These calculated values have been blurred a little, so none is exact

crystal, symmetry, system, theory, remark, result
wurtzite AlN, -, one Li atom in place of a host Al atom immediately neighbouring the Hf-on-Al substitution, approximate HSE06, -, energy gain upon Hf_Al(+1) + Li_Al(-2) → Hf_Al–Li_Al(-1) 1.24 eV
alpha-Al2O3, -, Ga_Al-Zn_Al pair, approximate HSE06, -, transition level above valence band (+1/0) 1.23 eV
o-HfO2, Pca21, La on Hf's site next to Si on Hf's site, approximate HSE06, -, fixed-charge binding energy (q = 0) 0.99 eV
"hafnon, HfSiO4", -, substitutional P on the Si sublattice beside N on the O site, approximate HSE06, N_O–P_Si(+5) may not be converged, fixed-charge binding energy (q = +5) -0.34 eV
HfZrO4, -, "diffusing P interstitials in charge state +5, ordered ferroelectric", approximate r2SCAN, "r2SCAN's barrier changed by -0.33 eV from the smaller supercell to the larger, so it may not be converged in the cell's size", migration barrier (along [1 0 0]) 1.86 eV
m-ZrO2, -, C-on-O substitution next to an empty O lattice site, approximate HSE06, -, association energy for C_O(-2) + v_O(+2) → C_O–v_O(0) 1.52 eV
silicon, -, C_Si-Zn_Si complex, approximate HSE06, -, binding energy of the 0 complex 0.62 eV
rhombohedral LaAlO3, -, F on O's site next to Si on Al's site, approximate HSE06, at or just beyond a band edge in HSE06, thermodynamic +2/0 level above the valence band 5.43 eV
α-quartz SiO2, P3221, Ge_Si-Li_i complex, approximate HSE06, the host may rearrange around Li_i(-1), binding energy (Fermi level at the conduction band's bottom) 2.26 eV
hexagonal La2O3, -, nearest-neighbor pair of substitutional Y on the La sublattice and substitutional Al on the La sublattice, approximate HSE06, -, binding energy for E_F pinned at mid-gap -0.15 eV
zinc-blende GaAs, F-43m, B_Ga-S_As pair, approximate HSE06, -, binding energy for all-neutral constituents 0.16 eV
ZrSiO4, -, "F_O-V_O pair with charge +3, zircon-type", approximate r2SCAN, The r2SCAN search in 324 sites also met a path whose top is at only about 2.3 eV, activation energy for migration (in all three dimensions) 3.37 eV
Si2N2O, Cmc21, "migration of interstitial cobalt, orthorhombic, charge +1, unpaired electrons: 2", approximate r2SCAN, -, migration enthalpy (along [0 0 1]) 0.17 eV
hexagonal GaN, -, single F atom replacing N next to substitutional As on the N site, approximate HSE06, -, (+2/0) level measured from the valence band maximum 2.22 eV
cubic CaF2, -, La on Ca's site next to O on F's site, approximate HSE06, -, neutral complex dissociation energy 6.13 eV
SnO2, -, "Ca_int [+2], rutile", approximate r2SCAN, -, migration energy (along [0 0 1]) 0.11 eV